Surrogate-model predictions

anti-CdI2-type Nb₂C (0001) with a La (111) overlayer
functional: ML-predicted r²SCAN+rVV10
remark: this method has passed no lab check, and failed one on pairs that react
ideal work of separation: 3 J/m²

hexagonal Ta₃AlC₂ (0001)/trigonal SrMg₂Bi₂ (0001)
functional: ML-predicted r²SCAN+rVV10
remark: this method failed a lab check: work of separation
ideal work of separation: 2.05 J/m²

bcc Nb (100)/orthorhombic Sc₂Te₃ (001)
functional: ML-predicted r²SCAN+rVV10
remark: this method failed a lab check: work of separation
ideal work of separation: 1.63 J/m²

tetragonal Ti₂N (110)/trigonal MgBe₂N₂ (101̄1)
functional: ML-predicted r²SCAN+rVV10
remark: this method failed a lab check: work of separation
ideal work of separation: 1.23 J/m²

Nb(110) on TiC(110) (rock salt structure)
functional: ML-predicted r²SCAN+rVV10
remark: this method has passed no lab check, and failed one on pairs that react
ideal work of separation: 4.99 J/m²

tetragonal TaO₂ (100)/cubic TmAu (111)
functional: ML-predicted r²SCAN+rVV10
ideal work of separation: 1.97 J/m²

cubic Rb₂S (110)/zircon-type HfSiO₄ (101)
functional: ML-predicted r²SCAN+rVV10
ideal work of separation: 1.18 J/m²

cubic Ir (100)/trigonal Er₂O₂Se (011̄1)
functional: ML-predicted r²SCAN+rVV10
remark: this method failed a lab check: work of separation
ideal work of separation: 1.75 J/m²

cubic PrB₆ (111)/cubic Co₂MnGa (110)
functional: ML-predicted r²SCAN+rVV10
ideal work of separation: 2.74 J/m²

orthorhombic NbB (010)/hexagonal Pm (0001)
functional: ML-predicted r²SCAN+rVV10
ideal work of separation: 3.24 J/m²

tetragonal Zr₅Te₄ (100)/cubic HfRu (100)
functional: ML-predicted r²SCAN+rVV10
ideal work of separation: 2.82 J/m²

cubic Pd₃Sn (100)/β-Mo₂N (101)
functional: ML-predicted r²SCAN+rVV10
ideal work of separation: 4.23 J/m²

CaCu5-type YCo₅ (0001)/cubic InP (111)A
functional: ML-predicted r²SCAN+rVV10
remark: this method failed a lab check: work of separation
ideal work of separation: 2.82 J/m²

Pm-3m SmRh(110) on Pm-3n V3Ge(100)
functional: ML-predicted r²SCAN+rVV10
ideal work of separation: 3.29 J/m²

bcc Cr (100)/hexagonal Si₃N₄ (101̄0)
functional: ML-predicted r²SCAN+rVV10
remark: this method failed a lab check: work of separation
ideal work of separation: 3.15 J/m²

Im-3m Mo(100) on F-43m ZnTe(100)
functional: ML-predicted r²SCAN+rVV10
remark: this method failed a lab check: work of separation
ideal work of separation: 2.34 J/m²

C15 MgCu₂ (100)/rocksaline MgMoN₂ (0001)
functional: ML-predicted r²SCAN+rVV10
remark: this method failed a lab check: work of separation
ideal work of separation: 2.67 J/m²

cubic SrCl₂ (111)/rhombohedral RbLuSe₂ (0001)
functional: ML-predicted r²SCAN+rVV10
ideal work of separation: 0.19 J/m²

tetragonal AgAlSe₂ (110)/chalcopyrite MgGeP₂ (110)
functional: ML-predicted r²SCAN+rVV10
ideal work of separation: 1.33 J/m²

cubic ScPd₃ (100)/tetragonal MoSi₂ (001)
functional: ML-predicted r²SCAN+rVV10
ideal work of separation: 3.98 J/m²

rock-salt HoAs (100)/fcc Th (111)
functional: ML-predicted r²SCAN+rVV10
ideal work of separation: 1.77 J/m²

cubic ZrRu (100)/δ-Ni₂Si (100)
functional: ML-predicted r²SCAN+rVV10
ideal work of separation: 4.68 J/m²

monoclinic Co₂Al₉ (001)/B2 ErMg (100)
functional: ML-predicted r²SCAN+rVV10
ideal work of separation: 2.98 J/m²

orthorhombic CuSbS₂ (001)/β-BaCu₄S₃ (011)
functional: ML-predicted r²SCAN+rVV10
ideal work of separation: 0.71 J/m²